Every entry in this file is a machine-learned estimate of what the listed functional would return, not a calculated or measured result. Some random noise has been added.

In the case of the defect in Si (Fd-3m) made by adding an interstitial N atom to the Bi3V complex (remark: all defects neutral), the interstitial-to-cluster binding energy from estimated HSE06 is about 2.0 eV.
Next is a single N interstitial held at a vacancy decorated with three Sb on adjacent substitutional sites in silicon (remark: all defects neutral), where estimated HSE06 puts the incremental interstitial binding energy at 0.95 eV.
The estimated HSE06 data give the binding energy (neutral pair relative to its separate neutral parts, positive if bound) for Li occupying one Ge site paired with the Mg_Ge substitutional defect at nearest-neighbour distance in SiGe, ordered as zinc blende (the real alloy is random) as 2.8 eV.
When a monovacancy with one P and three Bi substituted in its first shell in Ge (Fd-3m) (remark: all defects neutral) is treated with estimated HSE06, the total vacancy-dopant binding energy is 6.0 eV.
Applied to germanium with La occupying one Ge site sitting right next to substitutional Pd on the Ge site, estimated HSE06 gives the association energy (energy released on pairing, with all species neutral) as 1.65 eV.
At the estimated HSE06 level, the incremental binding energy (separate cluster and interstitial minus the combined complex, all neutral) for germanium containing Hf at an interstitial site attached to a vacancy decorated with one Al on adjacent substitutional sites is about 2.6 eV.
At the estimated HSE06 level, the binding energy (drop in energy from two distant neutral defects to one neutral pair) for SiGe with a single vanadium atom replacing Ge sitting right next to the Pd_Ge substitutional defect is 1.5 eV.
The short answer is that the estimated HSE06 full dissociation energy (cost of separating the cluster into a vacancy and individual dopants, all neutral) for a vacancy decorated with one Te and three Se on adjacent substitutional sites in Ge (Fd-3m) is 8.53 eV.
For Ge (Fd-3m) containing an interstitial Na atom attached to a vacancy with three Sb on neighbouring lattice sites, the estimated HSE06 attachment energy (one extra neutral interstitial joining a neutral cluster, positive if bound) is about 0.75 eV.
Within the estimated HSE06 approximation, the pair binding energy (neutral charge states, negative if unbound) for Si at a site normally held by Ge and an extra vanadium atom between lattice sites in adjacent positions in the Ge (Fd-3m) lattice takes the value about 0.6 eV.
For Fe on the Ge sublattice next to the N_Ge substitutional defect in Ge (Fd-3m), the neutral-pair binding energy (positive when the pair is more stable than its separate neutral parts) at the estimated HSE06 level of theory is 1.3 eV.
As for a complex of one vacancy and three Al on adjoining lattice sites in silicon with an interstitial Nb atom attached (remark: all defects neutral), the interstitial trapping energy with estimated HSE06 comes out at 1.8 eV.
